Learned estimates of DFT results for real and hypothetical materials (not simulated directly).

1. YTa₃O₉ (P2₁/m): ML-r2SCAN high-frequency dielectric constant ε∞ (r2SCAN) 4.8
2. SnB₄O₇ (Pmn2₁): ML-HSE06 electronic contribution to the dielectric constant 3.6
3. Sn3Te2S10 (C2/m): ML-r2SCAN high-frequency dielectric constant ε∞ (r2SCAN) 9
4. Rb₄H₈PdPt (P1̄): ML-HSE06 electronic contribution to the dielectric constant 3.0
5. Tm3O4F (C2/c): ML-r2SCAN high-frequency dielectric constant ε∞ (r2SCAN) 3.5
6. Li₂BeS₂ (Ibam): ML-r2SCAN and r2SCAN+rVV10 electronic contribution to the dielectric constant 4.2
7. Li₅LaFeF₁₀ (P2₁/m): ML-r2SCAN+U and HSE06 electronic contribution to the dielectric constant 2.2
8. FrSn₂Cl₅ (I4/mcm): ML-HSE06 electronic contribution to the dielectric constant 3.8
9. Tl₂W₃O₁₂ (C2/c): ML-PBEsol+U electronic contribution to the dielectric constant 5.1
10. Rb₂BiScTe₄ (P2/m): ML-r2SCANh electronic contribution to the dielectric constant 7.8
11. Sr₅SnS₆ (P4₁2₁2): ML-r2SCAN and r2SCAN+rVV10 electronic contribution to the dielectric constant 5.4
12. Rb₂TeS₄ (C2/m): ML-r2SCAN electronic contribution to the dielectric constant 5.4
13. KCaGa₆F₁₉ (Fmm2): ML-HSE06 electronic contribution to the dielectric constant 2.2
14. NaBiS₂ (C2/c): ML-HSE06 electronic contribution to the dielectric constant 8
15. NaIrIO₆ (P312): ML-PBE0 electronic contribution to the dielectric constant 4.0
16. NaAgO (I4/mmm): ML-r2SCAN electronic contribution to the dielectric constant 4.1
17. LiCa₄B₃N₆ (R3̄m): ML-r2SCAN high-frequency dielectric constant ε∞ (r2SCAN) 4.0
18. Li₂RaSe₂ (I4/mmm): ML-HSE06 electronic contribution to the dielectric constant 4.9
19. Al₂ZrO₅ (Pmmn): ML-r2SCAN high-frequency dielectric constant ε∞ (r2SCAN) 3.7
20. NaMn₃O₆ (Cmcm): ML-HSE06 electronic contribution to the dielectric constant 4.6
21. Ca₄AsBr₅ (Cmmm): ML-r2SCANh electronic contribution to the dielectric constant 3.7
22. CsReO3S (P21/c): ML-HSE06 electronic contribution to the dielectric constant 2.8
23. AcIn₃I₄Cl₈ (P1): ML-HSE06 electronic contribution to the dielectric constant 3.3
24. La2WO6 (P31c): ML-r2SCANh electronic contribution to the dielectric constant 4.4
25. Gd₃ONTe₂ (C2/m): ML-r2SCAN and HSE06 electronic contribution to the dielectric constant 7.0
26. BaZn2Cd4O7 (I-4): ML-r2SCAN high-frequency dielectric constant ε∞ (r2SCAN) 5.3
27. Ba₂Ta₂O₇ (Fd3̄m): ML-HSE06 electronic contribution to the dielectric constant 4.5
28. Ti3Fe2Co4O15 (P2/m): ML-PBEsol+U electronic contribution to the dielectric constant 9
29. Ba₂SbO₂SI (P2₁/m): ML-HSE06 electronic contribution to the dielectric constant 4.1
30. Rb2Pt(CN)4 (Imma): ML-HSE06 electronic contribution to the dielectric constant 2.5
31. Li₈Si₃GeO₁₂ (Pmma): ML-r2SCAN electronic contribution to the dielectric constant 2.6
32. NaHgF3 (P213): ML-HSE06 electronic contribution to the dielectric constant 2.5